Estimates from a network trained on simulations for possibly hypothetical materials:

We ran ML-r2SCAN on the (110) cubic ScAs2Al surface (Fm-3m) and found that its E_surf is 0.54 J/m².
When amorphous S52Te20As19Ga9 is calculated with ML-HSE06 (remark: a learned potential made the glass), the predicted E_gap (excl. tail states) is 1.78 eV.
When the (101) orthorhombic Ca10Zn3Ga9 surface (Cmmm) is calculated with ML-r2SCAN, the E_vac − EF is 3.06 eV.
When the ZnTe0.6875S0.3125/In0.5Al0.4375Ga0.0625As interface (substrate: In0.125Al0.875As(001)) is calculated with ML-HSE06+SOC (remark: this method failed a lab check), the VBM of ZnS0.3125Te0.6875 relative to In0.5Al0.4375Ga0.0625As is 0.03 eV.
We ran ML-r2SCAN+rVV10 on Zn(0001)/YSi(111) (remark: this method failed a lab check) and found that its interfacial work of separation is 1.65 J/m².
We ran ML-DD-RSH-CAM on Ca_i in monoclinic CaSeO4 (P21/c) (remark: further charges may be stable) and found that its donor level (+/0) above Ev is 5.33 eV.
When rhombohedral Sc4Rh4C2O (R3m) is calculated with ML-r2SCAN, the E_form is -1.10 eV per atom.
We ran ML-r2SCAN+rVV10 with HSE06 band edges on Tl2PtCl6(110)/rhombohedral BaTiO3(11-20) and found that its VBM of Tl2PtCl6 relative to BaTiO3 is -0.49 eV.
When O migration by the vacancy mechanism in YGaO3 (Pnma) (charge: -2, path: the easiest) is calculated with ML-r2SCAN on a learned potential's paths, the migration energy barrier is 0.58 eV.
When orthorhombic Ta5O6 (Pnma) is calculated with ML-r2SCAN (remark: without LO-TO splitting), the maximum zone-center phonon frequency (no LO-TO splitting) is 683 cm^-1.
We ran ML-HSE06 on interstitial La in La2W3O12 (Pbcn) (remark: further charges may be stable) and found that its acceptor level (0/−) above Ev is 5.71 eV.
We ran ML-r2SCAN+rVV10 with HSE06 band edges on an Ag(111)/Ag3PSe4(010) Schottky contact (remark: this method failed a lab check) and found that its n-SBH is 0.44 eV.